# Surrogate-model predictions for known or invented materials (not simulated directly)

crystal & theory & rigid work of separation [J/m2] \\
\hline
NbN(100)–ML SnS interface & ML-r2SCAN+rVV10 & 1.60 \\
monolayer PdSe2 on PtTe & ML-r2SCAN+rVV10 & 0.32 \\
NiSi$_{2}$(111)–ML WSSe (S side down) interface & ML-r2SCAN+rVV10 & 0.35 \\
ZrC(100)–ML Bi$_{2}$Se$_{3}$ interface & ML-r2SCAN+rVV10 & 0.57 \\
monolayer Bi2Te3 on Tl(10-10) & ML-r2SCAN+rVV10 & 0.45 \\
monolayer Bi2Se3 on Co(0001) & ML-r2SCAN+rVV10 & 1.94 \\
RhTe$_{2}$–ML MoS$_{2}$ interface & ML-r2SCAN+rVV10 & 0.31 \\
V(110)–ML HfSe$_{2}$ interface & ML-r2SCAN+rVV10 & 2.11 \\
monolayer BiOCl on Sb(01-12) & ML-r2SCAN+rVV10 & 0.26 \\
NbC(100)–ML α-In$_{2}$Se$_{3}$ (octahedral In down) interface & ML-r2SCAN+rVV10 & 0.87 \\
monolayer α-In2Se3 (octahedral In down) on Td-MoTe2 & ML-r2SCAN+rVV10 & 0.27 \\
monolayer GeS on Ir(111) & ML-r2SCAN+rVV10 & 2.16 \\
Ti$_{2}$CCl$_{2}$–ML ZrNCl interface & ML-r2SCAN+rVV10 & 0.23 \\
Nb$_{2}$CS$_{2}$–ML SnSe$_{2}$ interface & ML-r2SCAN+rVV10 & 0.26 \\
monolayer GaSe on Td-WTe2 & ML-r2SCAN+rVV10 & 0.23 \\
NiAl(110)–ML MoS$_{2}$ interface & ML-r2SCAN+rVV10 & 0.82 \\
Cr(110)–ML SnS$_{2}$ interface & ML-r2SCAN+rVV10 & 7.60 \\
monolayer Bi2Te3 on Sn(100) & ML-r2SCAN+rVV10 & 0.40 \\
Ta$_{2}$Se–ML SnO interface & ML-r2SCAN+rVV10 & 0.23 \\
Cr(110)–ML arsenene interface & ML-r2SCAN+rVV10 & 2.08 \\
monolayer TiS3 on Au(100) & ML-r2SCAN+rVV10 & 0.71 \\
monolayer Bi2Se3 on Pd(100) & ML-r2SCAN+rVV10 & 2.35 \\
monolayer PdS2 on Bi(0001) & ML-r2SCAN+rVV10 & 0.35 \\
TiN(100)–ML PdSe$_{2}$ interface & ML-r2SCAN+rVV10 & 1.42 \\
Pb(111)–ML PdSe$_{2}$ interface & ML-r2SCAN+rVV10 & 0.48 \\
Ti$_{3}$C$_{2}$Cl$_{2}$–ML TiS$_{3}$ interface & ML-r2SCAN+rVV10 & 0.28 \\
monolayer SnO on TaN(100) & ML-r2SCAN+rVV10 & 1.64 \\
AuAl$_{2}$(111)–ML InSe interface & ML-r2SCAN+rVV10 & 0.50 \\
monolayer MoSe2 on Tl(0001) & ML-r2SCAN+rVV10 & 0.48 \\
monolayer PtTe2 on Mo(111) & ML-r2SCAN+rVV10 & 2.62 \\
CuZn(110)–ML arsenene interface & ML-r2SCAN+rVV10 & 0.86 \\
CoSi$_{2}$(111)–ML WS$_{2}$ interface & ML-r2SCAN+rVV10 & 0.36 \\